monolayer SnS2 on PtTe2 by ML-r2SCAN+rVV10 with HSE06 band edges (remark: this method failed a lab check) -> Schottky barrier Φ$_{n}$ 0.22 eV
WSSe monolayer (S side down) in contact with HfN(100) by ML-r2SCAN+rVV10 with HSE06 band edges (remark: this method failed a lab check) -> Schottky barrier Φ$_{n}$ 0.37 eV
BiOI monolayer in contact with Pt$_{3}$Sn(111) by ML-r2SCAN+rVV10 with HSE06 band edges (remark: this method failed a lab check) -> Schottky barrier Φ$_{n}$ 0.02 eV
SnS monolayer in contact with TaS$_{2}$ by ML-r2SCAN+rVV10 with HSE06 band edges (remark: this method failed a lab check) -> Schottky barrier Φ$_{n}$ 1.91 eV